Estimated by a model fitted to DFT

Compound  Method  Remark  Ideal work of separation (W_sep) [J m⁻²]
Pm-3m VIr3(100)/I41/amd NbBO4(110) interface  estimated r2SCAN+rVV10  this method failed a lab check: work of separation  2.59
P-3m1 Sc2C(01-11)/Pm-3m ZrRh3(100) interface  estimated r2SCAN+rVV10  -  3.88
Pm-3m TiTc(111) on Fm-3m LiBr(110)  estimated r2SCAN+rVV10  this method failed a lab check: work of separation  0.72
Pm-3m FeCo(110)/Pm-3m BaSnO3(110) interface  estimated r2SCAN+rVV10  this method failed a lab check: work of separation  2.5
Cmcm FeAl6(001)/P4/nmm HfSiS(001) interface  estimated r2SCAN+rVV10  -  0.7
P63/mmc Zr3Al3C5(0001)/Fm-3m LaTe(100) interface  estimated r2SCAN+rVV10  -  1.55
Fd-3m Ti2C(100) on I4/mmm Ba2PbO4(001)  estimated r2SCAN+rVV10  this method failed a lab check: work of separation  3.83
Fm-3m Cu(100)/Ia-3 Sc2O3(100) interface  estimated r2SCAN+rVV10  this method failed a lab check: work of separation  1.15
P-3m1 CaZn2As2(0001)/R-3m TlErS2(0001) interface  estimated r2SCAN+rVV10  -  0.36
Fm-3m Au(111)/F-43m InAs(100) interface  estimated r2SCAN+rVV10  this method failed a lab check: work of separation  1.25
Im-3m W(100)/I41md TaP(001) interface  estimated r2SCAN+rVV10  -  5.01
I4/mcm CuAl2(110)/R-3c Ga2O3(01-12) interface  estimated r2SCAN+rVV10  this method failed a lab check: work of separation  2.08